Machine-learning estimates, not calculations

TlBiTe2(10-14) on a HfSe3(001) substrate was studied in ML-predicted r2SCAN+rVV10, where its work of separation equals 0.35 J/m².
Er2O2Se(01-11) on a ZnO(11-20) substrate was studied in ML-predicted r2SCAN+rVV10, where its work of separation equals 1.23 J/m².
Mg(10-10) on a MgPd(110) substrate was studied in ML-predicted r2SCAN+rVV10, where its work of separation equals 1.88 J/m².
Within ML-predicted r2SCAN+rVV10, Pm-3m LuMg(111) on Pnnm CrB4(001) is found to have a work of separation of 3.79 J/m².
Within ML-predicted r2SCAN+rVV10, NbAs(101) on a Sc3InN(110) substrate is found to have a work of separation of 2.69 J/m².
a Sr(001)/molybdenum disilicide-type MoSi2(101) stack was studied in ML-predicted r2SCAN+rVV10 (remark: this method has passed no lab check, and failed one on pairs that react), where its work of separation equals 2.05 J/m².
CaSnF6(01-12) on a ScVO4(100) substrate was studied in ML-predicted r2SCAN+rVV10, where its work of separation equals 0.96 J/m².
Within ML-predicted r2SCAN+rVV10, Ti2N(110) on an AlP(110) substrate (remark: this method failed a lab check: work of separation) is found to have a work of separation of 2.98 J/m².
Within ML-predicted r2SCAN+rVV10, Cu3TaTe4(100) on a MgMoN2(10-12) substrate is found to have a work of separation of 0.82 J/m².
Within ML-predicted r2SCAN+rVV10, Au(111) on Sr2TiO4(001) (K2NiF4 structure) (remark: this method failed a lab check: a work of adhesion's change between two substrates) is found to have a work of separation of 0.81 J/m².
GdGaO3(001) on an Au2O3(110) substrate was studied in ML-predicted r2SCAN+rVV10, where its work of separation equals 2.92 J/m².
Mo3Ge(100) on a Zr2InN(10-10) substrate was studied in ML-predicted r2SCAN+rVV10, where its work of separation equals 2.64 J/m².
Cu2SnTe3(101) on a Na3P(0001) substrate was studied in ML-predicted r2SCAN+rVV10 (remark: this method failed a lab check: work of separation), where its work of separation equals 0.69 J/m².
Within ML-predicted r2SCAN+rVV10, CoGe2(201) on a MgAu(110) substrate is found to have a work of separation of 1.85 J/m².
a Pd(111)/Mg-ended aluminium diboride-type MgB2(0001) stack was studied in ML-predicted r2SCAN+rVV10 (remark: this method has passed no lab check, and failed one on pairs that react), where its work of separation equals 4.05 J/m².
Ni3S2(01-12) on a CuInS2(110) substrate was studied in ML-predicted r2SCAN+rVV10 (remark: this method failed a lab check: work of separation), where its work of separation equals 1.75 J/m².
Within ML-predicted r2SCAN+rVV10, rhombohedral InSe(0001) on a MgWO4(010) substrate is found to have a work of separation of 0.27 J/m².
Pt2Si3(0001) on a Tm(10-10) substrate was studied in ML-predicted r2SCAN+rVV10, where its work of separation equals 3.67 J/m².
Ti3O(10-10) on a Ni3Si(110) substrate was studied in ML-predicted r2SCAN+rVV10, where its work of separation equals 4.66 J/m².
P63/mmc Os(0001) on I4/mmm KAgO(101) was studied in ML-predicted r2SCAN+rVV10 (remark: this method failed a lab check: work of separation), where its work of separation equals 1.62 J/m².
Im-3m Fe(100) on Immm V3B4(001) was studied in ML-predicted r2SCAN+rVV10, where its work of separation equals 4.81 J/m².
Pd3B(110) on a LaP(100) substrate was studied in ML-predicted r2SCAN+rVV10 (remark: this method failed a lab check: work of separation), where its work of separation equals 2.08 J/m².
Within ML-predicted r2SCAN+rVV10, P4/nmm PbClF(001) on I-42d MgGeAs2(100) is found to have a work of separation of 0.52 J/m².
TaIr3(111) on a NbPd3(001) substrate was studied in ML-predicted r2SCAN+rVV10, where its work of separation equals 5.4 J/m².
Within ML-predicted r2SCAN+rVV10, Fm-3m TiC(100) on Pm-3m RbCaF3(110) (remark: this method failed a lab check: work of separation) is found to have a work of separation of 0.66 J/m².
Nb3S4(11-20) on a LuPd(100) substrate was studied in ML-predicted r2SCAN+rVV10, where its work of separation equals 2.48 J/m².
Within ML-predicted r2SCAN+rVV10, P42/mnm MoO2(001) on P-4m2 Ga2AsP(001) [zincblende (100)] (remark: this method failed a lab check: work of separation) is found to have a work of separation of 1.08 J/m².
Within ML-predicted r2SCAN+rVV10, YIr2(100) on a TbAs(100) substrate is found to have a work of separation of 2.42 J/m².
Within ML-predicted r2SCAN+rVV10, Mo5Si3(101) on a BaAg5(11-21) substrate is found to have a work of separation of 2.54 J/m².
Within ML-predicted r2SCAN+rVV10, Cs(111) on a SrCaSi(100) substrate (remark: this method failed a lab check: work of separation) is found to have a work of separation of 0.39 J/m².
I41md NbP(001) on Pm-3m YbPd(111) was studied in ML-predicted r2SCAN+rVV10, where its work of separation equals 3.04 J/m².
Within ML-predicted r2SCAN+rVV10, Fm-3m YP(100) on P63/mmc Hf(10-11) is found to have a work of separation of 2.35 J/m².